ScPtSb(100) surface (space group #216), from the bulk band edges by ML-r2SCAN meta-GGA → ionization potential (IP) 4.00 eV
Ba3AlSb3 (space group Cmce), (001) surface, from the bulk band edges by ML-HSE06 hybrid DFT → ionization potential (IP) 3.40 eV
BaLaFeTiO6(110) surface (space group #216), from the bulk band edges by ML-HSE06 hybrid DFT → ionization potential (IP) 6.86 eV
LiMg6InS8 (space group Fm-3m), (111) surface, from the bulk band edges by ML-HSE06 hybrid DFT → ionization potential (IP) 5.94 eV
calcium dioxide(111) surface (space group #62), from the bulk band edges by ML-HSE06 hybrid DFT → ionization potential (IP) 4.81 eV
CaZn2P2(10-11) surface (space group #164), from the bulk band edges by ML-r2SCAN meta-GGA → ionization potential (IP) 3.93 eV
vanadium(II) iodide(0001) surface (space group #164), from the bulk band edges by ML-HSE06 hybrid DFT → ionization potential (IP) 6.16 eV
gallium orthoarsenate(001) surface (space group #12), from the bulk band edges by ML-r2SCAN meta-GGA → ionization potential (IP) 8.42 eV
SnAs2O6(210) surface (space group #53), from the bulk band edges by ML-HSE06 hybrid DFT → ionization potential (IP) 7.77 eV
SrHf15O31 (space group P1), (011) surface, from the bulk band edges by ML-HSE06 hybrid DFT → ionization potential (IP) 7.29 eV
Ca2TiOF6(010) surface (space group #9), from the bulk band edges by ML-HSE06 hybrid DFT → ionization potential (IP) 9.38 eV
diphosphorus triselenide(100) surface (space group #60), from the bulk band edges by ML-r2SCAN meta-GGA → ionization potential (IP) 5.47 eV
NiPt4S5(210) surface (space group #131), from the bulk band edges by ML-r2SCAN meta-GGA → ionization potential (IP) 5.62 eV
barium zirconium selenide(101) surface (space group #62), from the bulk band edges by ML-r2SCAN meta-GGA → ionization potential (IP) 5.30 eV
MnFeO3(10-14) surface (space group #148), from the bulk band edges by ML-HSE06 hybrid DFT → ionization potential (IP) 6.71 eV
CoY2S4O16 (space group P21/c), (100) surface, from the bulk band edges by ML-r2SCAN+U → ionization potential (IP) 8.15 eV
C3H7MnNO7(110) surface (space group #19), from the bulk band edges by ML-HSE06 hybrid DFT → ionization potential (IP) 6.55 eV
Li2Mo3S4(001) surface (space group #1), from the bulk band edges by ML-r2SCAN+rVV10 → ionization potential (IP) 4.15 eV
Ba3Sn2B6O16 (space group P-1), (010) surface, from the bulk band edges by ML-r2SCAN meta-GGA → ionization potential (IP) 5.84 eV
Cs2CdH4 (space group I4/mmm), (110) surface, from the bulk band edges by ML-r2SCAN+rVV10 → ionization potential (IP) 4.44 eV
barium tetrathiophosphate(0001) surface (space group #164), from the bulk band edges by ML-r2SCAN meta-GGA → ionization potential (IP) 4.33 eV
CdBe3Se4(102) surface (space group #121), from the bulk band edges by ML-HSE06 hybrid DFT → ionization potential (IP) 6.28 eV
Be2CdSe3(20-25) surface (space group #146), from the bulk band edges by ML-r2SCAN meta-GGA → ionization potential (IP) 6.05 eV
CuAlF5(110) surface (space group #19), from the bulk band edges by ML-HSE06 hybrid DFT → ionization potential (IP) 10.56 eV
Na2HfSi2O7(010) surface (space group #2), from the bulk band edges by ML-r2SCAN meta-GGA → ionization potential (IP) 6.13 eV
Sm2MgBe3Ir2Se10 (space group Pnma), (011) surface, from the bulk band edges by ML-r2SCAN meta-GGA (remark: 4f levels left out) → ionization potential (IP) 5.39 eV
CsOF (space group P-1), (1-12) surface, from the bulk band edges by ML-r2SCAN meta-GGA → ionization potential (IP) 4.21 eV
W8Se11S14(0001) surface (space group #147), from the bulk band edges by ML-r2SCAN meta-GGA → ionization potential (IP) 5.37 eV
Y2GeO4(CO3) (space group #2), (001)-oriented surface, from the bulk band edges by ML-r2SCAN meta-GGA → ionization potential (IP) 7.05 eV
SbAsS3 (space group Cmc21), (110) surface, from the bulk band edges by ML-HSE06 hybrid DFT → ionization potential (IP) 5.71 eV
La2OSe2 (space group Cmc21), (010) surface, from the bulk band edges by ML-HSE06 hybrid DFT → ionization potential (IP) 6.12 eV
TiSn7Ru7S9 (space group P-6), (10-11) surface, from the bulk band edges by ML-r2SCAN meta-GGA → ionization potential (IP) 4.79 eV